an ML model of the study of adsorption in HSE06+D4 (starting from r²SCAN+rVV10's structures) predicts that the (110) surface plane of In2 Se1 Si1 (I-42d) has an O* adsorption energy ΔE<sub>ads</sub> (hybrid DFT, HSE06+D4) of -0.11 eV.
ML-HSE06 + spin-orbit coupling gives an In<sub>0.0625</sub>Al<sub>0.4375</sub>Ga<sub>0.5</sub>As/In<sub>x</sub>Ga<sub>1−x</sub>As (x = 0.125) heterostructure, pseudomorphic on GaAs(110) (remark: this method failed a lab check) a ΔE<sub>c</sub> (In<sub>0.125</sub>Ga<sub>0.875</sub>As relative to In<sub>0.0625</sub>Al<sub>0.4375</sub>Ga<sub>0.5</sub>As) of -0.43 eV.
ML-r²SCAN+rVV10 predicts that a film of niobium arsenide (101) on aluminum antimonide (110) (remark: this method failed a lab check) has a W<sub>sep</sub> of 1.72 J m-2.
ML-DFT-r2SCAN gives the Ba-Th-Pd-Bi compound BaThPd<sub>2</sub>Bi<sub>2</sub> (P-3m1) a modulus of rigidity (G) of 27.2 GPa.
ML-r²SCAN+rVV10 gives Na<sub>2</sub>Mg<sub>2</sub>S<sub>3</sub> (sodium magnesium sulfide) (C2/m) an estimated VBM–CBM gap of 3.18 eV.
ML-DFT-r2SCAN gives a BeCu/silicon(110) Schottky contact, with Se segregation an interface energy E<sub>int</sub> of 1.00 J m-2.
ML-DFT-r2SCAN predicts that Ti<sub>2</sub>Ir<sub>12</sub>P<sub>7</sub> (titanium iridium phosphide) (P-6) has a heat of formation of -0.59 eV per atom.
ML-r²SCAN on a learned potential's paths predicts that Zn<sub>i</sub> migration in Zn<sub>3</sub>Ti<sub>2</sub>O<sub>8</sub> (zinc titanium oxide) (C2/c) (ion charge: 2, path: the easiest) has an E<sub>m</sub> of 0.50 eV.